Machine-learning estimates for possibly hypothetical materials

Within ML-DFT (r2SCAN), tetragonal cesium calcium phosphide (CsCaP) [P4/nmm] is found to have a mean lattice thermal conductivity with one isotope of each element at 300 K by the Boltzmann equation in r2SCAN of 1.82 W/(m K).
triclinic Rb4Al8Si3SnAs4 [P1] was studied in ML-r²SCAN+rVV10, where its mean lattice thermal conductivity with one isotope of each element at 300 K by the Boltzmann equation in r2SCAN equals 2.61 W/(m K).